Estimates for ideal, clean interfaces

Q: What does ML-r2SCAN+rVV10 give for ScAs(100) on CdF$_{2}$(110) (remark: this method failed a lab check: work of separation)?
A: The work of separation W$_{sep}$ is 1.43 J/m².

Task: estimate the ML-r2SCAN+rVV10 result for KBr(100) on MnF$_{2}$(100).
Answer: work of separation W$_{sep}$ 0.29 J/m²

Q: What does ML-r2SCAN+rVV10 give for Cmcm CaTi2O4(001) on C2/c Pd5B2(201)?
A: The work of separation W$_{sep}$ is 2.26 J/m².

Task: estimate the ML-r2SCAN+rVV10 result for NiS(11$\bar{2}$0) on TiSb$_{2}$(110).
Answer: work of separation W$_{sep}$ 1.83 J/m²

Q: What does ML-r2SCAN+rVV10 give for NiTe$_{2}$(0001) on trigonal La$_{2}$O$_{3}$(0001) (remark: this method failed a lab check: work of separation)?
A: The work of separation W$_{sep}$ is 0.53 J/m².

Task: estimate the ML-r2SCAN+rVV10 result for HfN(100) on Cs$_{2}$O(10$\bar{1}$4) (remark: this method failed a lab check: work of separation).
Answer: work of separation W$_{sep}$ 1.01 J/m²

Q: What does ML-r2SCAN+rVV10 give for LaZn(110) on YH$_{2}$(111)?
A: The work of separation W$_{sep}$ is 1.28 J/m².

Q: What does ML-r2SCAN+rVV10 give for Pbam Ru5Si3(010) on Pm-3m TiTc(100)?
A: The work of separation W$_{sep}$ is 5.14 J/m².

Task: estimate the ML-r2SCAN+rVV10 result for Nb$_{2}$Se(001) on ThRh$_{3}$(110).
Answer: work of separation W$_{sep}$ 2.66 J/m²

Task: estimate the ML-r2SCAN+rVV10 result for Cmcm FeAl6(100) on P4/nmm ZrSiS(001).
Answer: work of separation W$_{sep}$ 0.94 J/m²

Task: estimate the ML-r2SCAN+rVV10 result for P-6m2 ZrTe(10-10) on Pm-3m LuPd(100).
Answer: work of separation W$_{sep}$ 1.88 J/m²

Task: estimate the ML-r2SCAN+rVV10 result for bcc W(111) on RuO$_{2}$(100).
Answer: work of separation W$_{sep}$ 4.4 J/m²

Q: What does ML-r2SCAN+rVV10 give for hexagonal C(0001) on AuSn(0001)?
A: The work of separation W$_{sep}$ is 0.44 J/m².

Task: estimate the ML-r2SCAN+rVV10 result for Fe$_{3}$Al$_{2}$Si$_{4}$(010) on SrNiF$_{6}$(10$\bar{1}$0) (remark: this method failed a lab check: work of separation).
Answer: work of separation W$_{sep}$ 3.32 J/m²

Task: estimate the ML-r2SCAN+rVV10 result for P-31c Ti6O(0001) on R-3m Sb(0001).
Answer: work of separation W$_{sep}$ 1.95 J/m²

Task: estimate the ML-r2SCAN+rVV10 result for Pm-3m TmIn3(100) on F-43m Li2AgSb(110) (remark: this method failed a lab check: work of separation).
Answer: work of separation W$_{sep}$ 1.24 J/m²

Q: What does ML-r2SCAN+rVV10 give for WSi$_{2}$(001) on Bi$_{2}$Te$_{3}$(0001) (remark: this method failed a lab check: work of separation)?
A: The work of separation W$_{sep}$ is 0.66 J/m².

Q: What does ML-r2SCAN+rVV10 give for cubic CsPbBr$_{3}$(100) on GaAs(100)?
A: The work of separation W$_{sep}$ is 0.64 J/m².

Q: What does ML-r2SCAN+rVV10 give for I-42d AgInS2(101) on F-43m NbFeSb(110)?
A: The work of separation W$_{sep}$ is 1.77 J/m².

Q: What does ML-r2SCAN+rVV10 give for YAg(100) on Pb(110)?
A: The work of separation W$_{sep}$ is 2.17 J/m².

Q: What does ML-r2SCAN+rVV10 give for Pd$_{2}$Si(11$\bar{2}$1) on CoGe(100)?
A: The work of separation W$_{sep}$ is 2.83 J/m².

Q: What does ML-r2SCAN+rVV10 give for fcc Co(111) on InAs(111)A (remark: this method failed a lab check: work of separation)?
A: The work of separation W$_{sep}$ is 2.28 J/m².

Q: What does ML-r2SCAN+rVV10 give for Fm-3m Cs2TeCl6(111) on R-3m BaTiF6(11-20)?
A: The work of separation W$_{sep}$ is 0.24 J/m².

Task: estimate the ML-r2SCAN+rVV10 result for ScB$_{12}$(110) on RbSmS$_{2}$(10$\bar{1}$4) (remark: this method failed a lab check: work of separation).
Answer: work of separation W$_{sep}$ 1.41 J/m²